Machine-learning estimates, not calculations

1. monoclinic HfO2, P on Hf's site next to interstitial O: estimated HSE06 association energy for P_Hf(+1) + O_i(+1) → P_Hf–O_i(+2) 0.5 eV
2. 4H-SiC, O_i defect and Sc occupying one Si site on neighbouring sites: ML-HSE06 neutral complex dissociation energy 1.33 eV
3. diamond cubic Si, complex formed by vanadium at an interstitial site and Na at an interstitial site: ML-predicted HSE06 pairing energy for neutral defects (energy released on pairing) 0.57 eV
4. monoclinic ZrO2 in P21/c, Ta replacing a Zr atom next to an extra, interstitial Na atom: estimated HSE06 binding energy with pair and constituents neutral 0.33 eV
5. α-Al2O3, Mg-on-Al substitution with substitutional Te on the O site as its nearest neighbour: ML-predicted HSE06 energy released by the reaction Mg_Al(-1) + Te_O(0) → Mg_Al–Te_O(-1) 0.14 eV
6. Hf0.5Zr0.5O2 in hafnia's polar orthorhombic form, with Hf and Zr in alternate (001) planes, Sr at a site normally held by Zr adjacent to the Sb_Hf substitutional defect: ML-estimated HSE06 (remark: shallow levels aren't counted) transition level for -1/-3 relative to the VBM 4.21 eV